Learned estimates of DFT results for real and hypothetical materials (not simulated directly).

ML-DFT-HSE06 predicts that the (011̄2) surface plane of thallium dysprosium telluride (TlDyTe₂) in No. 166 (from the bulk band edges) (remark: 4f levels left out) has an EA of 3.30 eV. ML-DFT-r2SCAN gives barium terbium oxide (BaTb₂O₄) in No. 62 (at 300 K) a phonon frequency below which 50% of the heat is carried of 55.4 cm^-1.